ML estimates for materials that may not exist (not first-principles results).

[ML-DFT (r2SCAN)] HfTiAlAg intermetallic in P42/nnm: elastic constant (C66) = 61.6 GPa
[ML-DFT (r2SCAN)] Ce3MnAlS7 in I4/m, at 300 K: median speed (heat carriers) = 2.48 km/s